Estimates, from a fitted model

# ML-estimated Debye temperature θ_D [K]; ML-estimated bulk modulus K [GPa]
La<sub>3</sub>Rh<sub>3</sub>Si<sub>7</sub> [No. 65] = 370 119
Mo<sub>5</sub>P<sub>0.81</sub>B<sub>2.19</sub> [No. 140] = 500 284
NiAg<sub>5</sub> = 250 115
Y0.8Zr0.2 = 240 46.9
HfCd<sub>2</sub> = 220 92
LaGe3.6Sb8.4Os4 = 280 118
PdSi<sub>2</sub> = 350 139
Ge4Ir2O [Fd-3m] = 280 169
Co<sub>0.4</sub>Fe<sub>1.6</sub>CrAl = 500 168
LaGa<sub>2</sub>Pt<sub>3</sub> = 290 149
K<sub>16</sub>V<sub>2</sub>Zn<sub>5</sub>S<sub>2</sub>O<sub>24</sub> = 300 39.6
SrCuAsF = 290 71
Ce<sub>0.89</sub>Gd<sub>0.11</sub> = 140 22.4
ClNiTm [F-43m] = 250 52
Ca<sub>2</sub>Co<sub>3</sub>As<sub>2</sub>O<sub>2</sub> = 300 82
ErAgAs<sub>2</sub> [No. 129] = 250 85